Surrogate-model predictions

{"compound": "Ge3N4(10-10)/InAs(110)", "method": "surrogate r2SCAN+rVV10", "W_sep [J/m2]": 1.22}
{"compound": "Cmcm HfSi2(021) on P-3m1 SrZn2As2(0001)", "method": "surrogate r2SCAN+rVV10", "remark": "this method failed a lab check: work of separation", "W_sep [J/m2]": 1.06}
{"compound": "Pb(110)/Cu2ZnGeSe4(101)", "method": "surrogate r2SCAN+rVV10", "remark": "this method failed a lab check: work of separation", "W_sep [J/m2]": 1.02}
{"compound": "Mo2GaC(0001)/hexagonal MoTe2(0001)", "method": "surrogate r2SCAN+rVV10", "remark": "this method failed a lab check: work of separation", "W_sep [J/m2]": 1.96}
{"compound": "CrO2(110)/Pt2Si(101)", "method": "surrogate r2SCAN+rVV10", "W_sep [J/m2]": 1.42}
{"compound": "HfSi2(021)/ScPd3(110)", "method": "surrogate r2SCAN+rVV10", "W_sep [J/m2]": 3.83}
{"compound": "TiSb2(101)/TiSi(001)", "method": "surrogate r2SCAN+rVV10", "W_sep [J/m2]": 1.89}
{"compound": "Mg(0001)/InVO4(010)", "method": "surrogate r2SCAN+rVV10", "remark": "this method failed a lab check: work of separation", "W_sep [J/m2]": 1.99}
{"compound": "SnTe(111)/cubic C(111)", "method": "surrogate r2SCAN+rVV10", "W_sep [J/m2]": 2}
{"compound": "Rb2S(111)/GaS(0001)", "method": "surrogate r2SCAN+rVV10", "W_sep [J/m2]": 0.21}
{"compound": "P63/mmc Pr(0001) on P63/mmc Cr2AlC(0001)", "method": "surrogate r2SCAN+rVV10", "W_sep [J/m2]": 3.28}
{"compound": "Pd(111)/HfGeO4(112) (scheelite structure) interface", "method": "surrogate r2SCAN+rVV10", "remark": "this method failed a lab check: a work of adhesion's change between two substrates", "W_sep [J/m2]": 1.6}
{"compound": "P4/mmm CuAu(101) on Fddd TiGe2(010)", "method": "surrogate r2SCAN+rVV10", "W_sep [J/m2]": 2.29}
{"compound": "La(001)/V2C(111) (ζ-Fe2N structure) interface", "method": "surrogate r2SCAN+rVV10", "remark": "this method has passed no lab check, and failed one on pairs that react", "W_sep [J/m2]": 2.86}
{"compound": "InTe(100)/TaNi2(001)", "method": "surrogate r2SCAN+rVV10", "W_sep [J/m2]": 2.34}
{"compound": "Ta(111)/Co2MnSi(111)", "method": "surrogate r2SCAN+rVV10", "W_sep [J/m2]": 4.93}